These notes report only estimates from a machine-learned model of what the named methods would give, not calculations or measurements. Some random noise has been added.

Within the ML-estimated r²SCAN approximation, the interfacial segregation energy (energy at the preferred interface site, taking the semiconductor interior as zero) for one boron atom in an interstitial position at the buried interface of Ti₂N (relaxed from COD 1100031)-covered SiGe(001) (remark: an idealized interface) takes the value -2.5 eV.
For the dopant-decorated vacancy NV in diamond cubic Si with a single gold interstitial attached, we find the ML-estimated HSE06 capture energy (drop in energy on adding one neutral interstitial to the neutral cluster) to be 4.9 eV.
The ML-estimated HSE06 data give the complex binding energy (energy cost of separating the pair) for neutral defects for a complex of a Ge dopant on a Si site and a P dopant on a N site (GeSi–PN) in beta-Si₃N₄ as 1.3 eV.
The value we adopt for the ML-estimated HSE06 binding energy (positive if they attract) (between neutral defects) of the N-Ru pair (N_Si–Ru_i) in diamond cubic Si is 1.6 eV.
The interfacial work of separation obtained with ML-estimated r²SCAN for Rh(111) on Ti-terminated Ti₃SiC₂(0001) with 8.8 atoms of nitrogen per square nanometre where the two meet (remark: not checked against measurements) is 2.4 J m-2.
For the interface between Pb(001) and Ti-terminated Ti₂AlC(0001) containing oxygen at 1.25 monolayer coverage (remark: not checked against measurements), the separation energy per unit area (after relaxation, impurity kept on the side that minimizes the energy) expected from ML-estimated r²SCAN is 0.5 J m-2.
The ML-estimated HSE06 data give the binding energy of the added interstitial for a vacancy with four Al on neighbouring lattice sites in diamond cubic Si (Fd-3m, No. 227) with one carbon atom in an interstitial position attached (remark: all defects neutral) as about 5.03 eV.
In ML-estimated HSE06, the pair binding energy for neutral pair from neutral constituents (isolated defects minus complex) associated with the N_O–Si_O pair in monoclinic ZrO₂ (P2₁/c, No. 14) is about 1.40 eV.
ML-estimated r²SCAN predicts the minimum segregation energy (interface minus semiconductor interior, at the most favourable site) for a-Ba₀.₈La₀.₂O₁.₁ on Si(001) with nitrogen at a site normally held by Si at the interface (remark: an idealized interface; a learned potential made the glass) to be -2.6 eV.
As for interstitial tantalum added to a vacancy decorated with four Te on adjacent substitutional sites in Ge, the interstitial trapping energy (energy before capture minus energy after, neutral charge states throughout) with ML-estimated HSE06 comes out at 1.4 eV.
The short answer is that the ML-estimated HSE06 association energy for neutral defects (positive means attraction) for the complex formed by a Mg substitutional and a Te substitutional in α-germanium is 2.42 eV.
Using ML-estimated HSE06, we find that the binding energy of the complex (neutral pair from neutral constituents, > 0 is attractive) for a vacancy of S next to Pd on Zn's site in zinc-blende ZnS (F-43m) is about 2.3 eV.
In the ML-estimated r²SCAN description of a-Ta₀.₉Nb₀.₁O₂.₅ on Si(001) with a single carbon interstitial at the interface (remark: an idealized interface; a learned potential made the glass), the dopant segregation energy (positive if the dopant prefers the semiconductor interior to every interface site) is -0.1 eV.
When Pb(111) on NaCl(110) with boron at 3.7 atoms per nm² between them (remark: this method failed a lab check: a work of adhesion's change between two substrates) is treated with ML-estimated r²SCAN+rVV10, the work of adhesion (energy per area to part the interface into relaxed surfaces, leaving the impurity where the energy is lower) is 0.3 J m-2.
Applied to In(101) bonded to YAlO₃(100) with an amount of fluorine equivalent to 1/4 ML in between (remark: not checked against measurements), ML-estimated r²SCAN gives the relaxed separation energy per unit area as 1.13 J m-2.
For Ta(110) in contact with NaCl(001) across an interface containing 1.0e15 atoms/cm² of sulfur (remark: not checked against measurements), the work of separation (relaxed, with the impurity staying on whichever surface gives the lower energy) expected from ML-estimated r²SCAN is 0.07 J m-2.
We consider the interface between Pd(001) and bixbyite-type In₂O₃(110) containing 2.8 atoms of oxygen per square nanometre (remark: this method failed a lab check: a work of adhesion's change between two substrates), for which the ML-estimated r²SCAN+rVV10 relaxed work of separation is 1.5 J m-2.
ML-estimated r²SCAN puts the interfacial work of separation for an overlayer of Ru(0001) on baddeleyite-type ZrO₂(-111) with nitrogen at 13.5 atoms per nm² at the buried interface (remark: not checked against measurements) at 0.0 J m-2.
